1. PdAu3Zn8 in P1, #1, (01-1) facet: ML-r2SCAN workfunction 4.5 eV
2. Mo in Im-3m, dilute Al solute: ML-r2SCAN solution energy E_sol (elemental solute reference) -0.7 eV
3. Cs2K2Hf3Pb3O14 in C2, #5, (100) facet: ML-r2SCAN γ_surf 0.5 J m⁻²
4. P63/mmc Ru(0001) on Immm CsS(101), fit 4: ML-r2SCAN+rVV10 (remark: this method failed a lab check) work of separation per unit area 1.3 J m⁻²